Surrogate-model predictions

Formula  Space group  Case  Functional  Result
monoclinic ZrO2  P21/c  interstitial Be next to interstitial Li  estimated HSE06  association energy for Be_i(0) + Li_i(-1) → Be_i–Li_i(-1) 0.75 eV
zinc-blende GaP  -  complex of an extra H atom between lattice sites and a single Y atom replacing Ga at nearest-neighbour separation  ML-estimated HSE06  binding energy (positive if they attract) (Fermi level at the valence band's top) 0.41 eV
α-quartz SiO2  -  As on Si's site next to Ba on Si's site  ML-estimated HSE06  binding energy for all-neutral constituents 3.83 eV
h-BN  P63/mmc  Cl_N-Hf_B complex  surrogate HSE06  neutral-state association energy 2.27 eV
α-Ge  -  C_i-Li_i pair  estimated HSE06  association energy for C_i(-1) + Li_i(+1) + e⁻ → C_i–Li_i(-1) 0.96 eV
monoclinic Ga2O3  -  Mo_Ga-V_Ga pair  surrogate HSE06  binding energy (positive if they attract) (Mo_Ga(+1) + v_Ga(-3) → Mo_Ga–v_Ga(-2)) 1.54 eV
zinc-blende GaAs  -  substitutional Al on the Ga sublattice next to substitutional N on the As sublattice  ML-estimated HSE06  E_B (neutral) 0.27 eV
InGaZnO4  P2/m  Mg substituting for In next to Nb at a Zn site, an ordered alloy  ML-predicted HSE06  charge-neutral pair binding energy 2.87 eV
monoclinic HfO2  -  interstitial Na atom immediately neighbouring a single Hf interstitial  ML-estimated HSE06  binding energy (positive if they attract) (between neutral defects) 0.89 eV
α-Al2O3  -  substitutional beryllium on the aluminum sublattice next to manganese on the aluminum site  estimated HSE06  binding energy (positive if they attract) (between neutral defects) 1.82 eV
bixbyite Sc2O3  -  Be on Sc's site next to Cd on Sc's site  ML-estimated HSE06  binding energy (positive if they attract) (between neutral defects) 0.92 eV
4H-SiC  P63mc  Be on Si's site next to interstitial Ni  ML-predicted HSE06  fixed-charge binding energy (q = 0) 2.46 eV
bulk 2H-MoS2  -  substitutional Na on the Mo site paired with substitutional P on the S site at nearest-neighbour distance  ML-HSE06  binding energy of the -2 complex 0.36 eV
wurtzite GaN  -  S on N's site next to a vacancy of Ga  ML-HSE06  complex binding energy, S_N(+1) + v_Ga(0) → S_N–v_Ga(+1) 1.83 eV
hexagonal La2O3  P-3m1  extra, interstitial chromium atom beside strontium on the lanthanum site  ML-estimated HSE06  binding energy of the -2 complex 0.1 eV
rutile SnO2  -  nearest-neighbour configuration of Ta on the Sn sublattice and the Cr_i defect  ML-predicted HSE06  binding energy (positive if they attract) (Ta_Sn(+1) + Cr_i(+2) → Ta_Sn–Cr_i(+3)) -0.54 eV